Properties predicted by machine learning for materials that may not exist

formula; functional; remark; Young's modulus [GPa]
amorphous Ti47Ca42Al11 oxynitride with 32% N; ML-r2SCAN+rVV10; a learned potential made the glass; 105
a-Si0.302C0.479N0.219:H (4 at.% H, 2.328 g/cm3); ML-r2SCAN+rVV10; a learned potential made the glass; 175